Formula  Theory  Remark  EWF [eV]
Be3Ga electrode on alumina  ML-r²SCAN  a learned potential made the glass; this method failed a lab check  3.66
crystalline Zr3NbN4 electrode on zirconia  ML-r²SCAN  a learned potential made the glass; this method failed a lab check  3.48
Zr3Pb electrode on silica  ML-r²SCAN  a learned potential made the glass; this method failed a lab check  3.97
crystalline zirconium electrode on hafnium silicate  ML-r²SCAN  a learned potential made the glass; this method failed a lab check  3.91
crystalline AgPt electrode on alumina  ML-r²SCAN  a learned potential made the glass; this method failed a lab check  5.00
CaRu electrode on alumina, interfacial oxygen 2 nm⁻²  ML-r²SCAN  a learned potential made the glass; this method failed a lab check  3.27
Au3Pt on amorphous ZrO2  ML-r²SCAN  a learned potential made the glass; this method failed a lab check  4.97
crystalline V3Ta electrode on alumina, interfacial oxygen 4.5 nm⁻²  ML-r²SCAN  a learned potential made the glass; this method failed a lab check  4.00
crystalline RuTa on amorphous ZrO2 with 4.5 O/nm² between them  ML-r²SCAN  a learned potential made the glass; this method failed a lab check  4.20
Re3W on amorphous Al2O3  ML-r²SCAN  a learned potential made the glass; this method failed a lab check  4.21
crystalline Ag3Ti electrode on zirconia, interfacial oxygen 4.5 nm⁻²  ML-r²SCAN  a learned potential made the glass; this method failed a lab check  4.19
crystalline MoAlC2 electrode on zirconia  ML-r²SCAN  a learned potential made the glass; this method failed a lab check  3.83
Al3Tl electrode on hafnium silicate, interfacial oxygen 7 nm⁻²  ML-r²SCAN  a learned potential made the glass; this method failed a lab check  3.99
IrNb on amorphous ZrO2 with 2 O/nm² between them  ML-r²SCAN  a learned potential made the glass; this method failed a lab check  4.18
BeCu electrode on alumina  ML-r²SCAN  a learned potential made the glass; this method failed a lab check  3.89
Pt3Ba electrode on hafnium oxide  ML-r²SCAN  a learned potential made the glass; this method failed a lab check  3.77
crystalline W3MoN4 on amorphous HfO2  ML-r²SCAN  a learned potential made the glass; this method failed a lab check  4.78
HfAl electrode on alumina  ML-r²SCAN  a learned potential made the glass; this method failed a lab check  3.76
crystalline CoTc electrode on hafnium oxide, interfacial oxygen 4.5 nm⁻²  ML-r²SCAN  a learned potential made the glass; this method failed a lab check  4.83
crystalline IrPd on amorphous Al2O3  ML-r²SCAN  a learned potential made the glass; this method failed a lab check  5.32
crystalline LaTaN2 on amorphous ZrO2 with 2 O/nm² between them  ML-r²SCAN  a learned potential made the glass; this method failed a lab check  3.54
crystalline Pb3Al electrode on alumina, interfacial oxygen 2 nm⁻²  ML-r²SCAN  a learned potential made the glass; this method failed a lab check  4.31
crystalline Zr3W electrode on hafnium silicate  ML-r²SCAN  a learned potential made the glass; this method failed a lab check  3.92
Pt3Zr electrode on zirconia  ML-r²SCAN  a learned potential made the glass; this method failed a lab check  4.56
Au3Mo on amorphous HfO2 with 7 O/nm² between them  ML-r²SCAN  a learned potential made the glass; this method failed a lab check  5.75
Cu3Ga on amorphous Al2O3  ML-r²SCAN  a learned potential made the glass; this method failed a lab check  4.10
RhPd on amorphous HfO2  ML-r²SCAN  a learned potential made the glass; this method failed a lab check  4.80
crystalline Rh3Ru electrode on hafnium oxide, interfacial oxygen 4.5 nm⁻²  ML-r²SCAN  a learned potential made the glass; this method failed a lab check  5.38
crystalline MoTa electrode on hafnium oxide  ML-r²SCAN  a learned potential made the glass; this method failed a lab check  3.89
crystalline ZrTaC2 electrode on zirconia  ML-r²SCAN  a learned potential made the glass; this method failed a lab check  3.86
largely disordered MgSr electrode on zirconia, interfacial oxygen 4.5 nm⁻²  ML-r²SCAN  a learned potential made the glass; this method failed a lab check  3.43
Ni3Ir electrode on zirconia, interfacial oxygen 7 nm⁻²  ML-r²SCAN  a learned potential made the glass; this method failed a lab check  5.44